1. SrGd2O4(001) [Pnma] on barium titanate (11-20) [R3m]: ML-r2SCAN+rVV10 dipole-induced potential shift at the interface -0.22 eV
2. zirconium monogermanide (110) [Pnma] on hafnium oxide (010) [Pbca]: ML-r2SCAN+rVV10 dipole-induced potential shift at the interface -0.24 eV
3. Pm-3m PrCd(110) on F-43m GaAs(110): ML-r2SCAN+rVV10 dipole-induced potential shift at the interface -1.01 eV
4. lithium cobalt oxide (10-14) [R-3m] on rubidium telluride (111) [Fm-3m]: ML-r2SCAN+rVV10 dipole-induced potential shift at the interface 1.63 eV
5. tungsten diselenide (0001) [P63/mmc] on yttrium nitride (100) [Fm-3m]: ML-r2SCAN+rVV10 dipole-induced potential shift at the interface 0.58 eV
6. P42/nmc Nb4O5(100) on P-4m2 HgCdTe2(100) [zincblende (110)]: ML-r2SCAN+rVV10 dipole-induced potential shift at the interface -0.17 eV
7. hafnium oxide (100) [P42/nmc] on boron subphosphide (10-11) [R-3m], lattice match 3: ML-r2SCAN+rVV10 dipole-induced potential shift at the interface -2.75 eV
8. P213 RuSi(110) on P-43m Cu3TaTe4(110): ML-r2SCAN+rVV10 dipole-induced potential shift at the interface 0.89 eV
9. RbHoO2(10-14) [R-3m] on chromium disilicide (10-10) [P6222]: ML-r2SCAN+rVV10 dipole-induced potential shift at the interface -2.83 eV
10. Fm-3m YB12(111) on Pbcn MgTe2O5(010), fit 2: ML-r2SCAN+rVV10 dipole-induced potential shift at the interface 0.45 eV
11. barium trisulfide (001) [P-421m] on potassium sulfide (111) [Fm-3m]: ML-r2SCAN+rVV10 dipole-induced potential shift at the interface 1.07 eV
12. lithium chloride (100) [Fm-3m] on lanthanum rhodate (001) [Pnma]: ML-r2SCAN+rVV10 dipole-induced potential shift at the interface -0.16 eV
13. Pbam Ru5Si3(010) on Pm-3m CsCl(110): ML-r2SCAN+rVV10 dipole-induced potential shift at the interface 2.16 eV
14. zirconia(100) [P42/nmc] on Al2Ge2O7(100) [C2/c]: ML-r2SCAN+rVV10 dipole-induced potential shift at the interface -2.48 eV
15. magnesium indium sulfide (100) [Fd-3m] on ZrCoBi(110) [F-43m]: ML-r2SCAN+rVV10 dipole-induced potential shift at the interface 1.36 eV
16. F-43m CdTe(100) on P42/mnm TiO2(100): ML-r2SCAN+rVV10 dipole-induced potential shift at the interface -0.17 eV